Sc5CoSn3Bi2 in Pmn2_1, orthorhombic by ML-r²SCAN -> ΔE_f -0.64 eV/atom
Ba2Sb2Se3 in R-3m, rhombohedral by ML-r2SCAN+rVV10 -> ΔE_f -1.34 eV/atom
NaLiSbCl6 in P-31c by ML-r2SCAN+rVV10 -> ΔE_f -1.48 eV/atom
LiCa4GeAs4 in P4/nmm, tetragonal by ML-r2SCAN+rVV10 -> ΔE_f -1.17 eV/atom
ZnGaSnAs3 in P222_1, orthorhombic by ML-r2SCAN+rVV10 -> ΔE_f -0.30 eV/atom
YTh5O4 in P-3m1, trigonal by ML-r²SCAN -> ΔE_f -2.23 eV/atom
Ca4CeN4 in C2/m, monoclinic by ML-r²SCAN -> ΔE_f -1.16 eV/atom
CuSn4Te2 in P-3m1, trigonal by ML-r²SCAN -> ΔE_f -0.09 eV/atom